Predictions of a model fitted to DFT for materials that may not exist (not simulated directly).

indium(001)/rhodium(III) sulfide (100) interface by ML-r2SCAN+rVV10 with HSE06 band edges (remark: this method failed a lab check) → electron barrier 0.51 eV